# Learned estimates of DFT results (not calculations)

| crystal | space group | method | ρ(300 K) [μΩ·cm] |
|---|---|---|---|
| ordered Sc3In0.5Al1.5 | P21/m, #11 | ML-PBEsol+SOC | 110 |
| Sc6Rh7Au16 | Fm-3m, #225 | ML-r²SCAN | 48 |